Surrogate-model predictions

HfO2 (space group Pca21), strontium substituting for hafnium next to tungsten in place of one hafnium atom; surrogate HSE06; binding energy evaluated at mid-gap 1.02 eV
rutile GeO2, complex of carbon substituting for oxygen and interstitial nitrogen; ML-estimated HSE06 (remark: shallow levels aren't counted); 0/-1 charge-state transition energy above the VBM 2.89 eV
quartz (SiO2) (space group P3221), one Be atom in an interstitial position next to interstitial C; ML-estimated HSE06 (remark: shallow levels aren't counted); transition level above valence band (+1/0) 4.59 eV
4H-SiC, Au-on-C substitution and one As atom in place of a host Si atom on neighbouring sites; ML-predicted HSE06; complex binding energy for total charge +2 0.12 eV
hexagonal BN, Y on B's site next to interstitial H; estimated HSE06; binding energy at E_F = the conduction band's bottom 0.98 eV
silicon, S_Si substitution next to a Fe_i interstitial; ML-HSE06; defect-pair binding energy for S_Si(+1) + Fe_i(0) → S_Si–Fe_i(+1) 0.73 eV
wurtzite ZnO, Ge_Zn-Mo_Zn pair; ML-estimated HSE06 (remark: shallow levels aren't counted); +1/0 thermodynamic level (from VBM) 2.51 eV
β-Si3N4 (space group P63/m), Te on the N sublattice and Zr substituting for Si side by side; ML-estimated HSE06 (remark: shallow levels aren't counted); +1/0 charge-state transition energy above the VBM 3.46 eV
sinoite (Si2N2O), substitutional Li on the Si sublattice paired with substitutional S on the N sublattice; ML-predicted HSE06; binding energy evaluated at the conduction band's bottom -0.09 eV
wurtzite AlN, As_N substitutional defect and the C_Al substitutional defect side by side; ML-estimated HSE06 (remark: shallow levels aren't counted); transition level above valence band (-1/-2) 4.92 eV
germanium, F_i defect with interstitial Cl as its nearest neighbour; surrogate HSE06; binding energy when E_F lies at mid-gap 0.8 eV
CdTe (space group F-43m), interstitial Cr atom [+3], zinc-blende; estimated r2SCAN; diffusion barrier 0.93 eV
sapphire (Al2O3), complex of Li substituting for Al and Ti substituting for Al; surrogate HSE06; binding energy of the complex formed via Li_Al(-2) + Ti_Al(+1) → Li_Al–Ti_Al(-1) 1.31 eV
cubic Y2O3, one Mo atom in place of a host Y atom immediately neighbouring a single F atom replacing O; ML-HSE06 (remark: shallow levels aren't counted); transition level below conduction band (-2/-3) 0.01 eV
zinc-blende SiGe, complex of a P_Si substitution and an extra, interstitial N atom, an ordered alloy; ML-predicted HSE06; energy released by the reaction P_Si(+1) + N_i(0) → P_Si–N_i(+1) 0.26 eV
α-BeO, one H atom in an interstitial position as a nearest neighbour of the Mg-on-Be substitution; ML-HSE06; binding energy (positive if they attract) (Mg_Be(0) + H_i(-1) → Mg_Be–H_i(-1)) 0.62 eV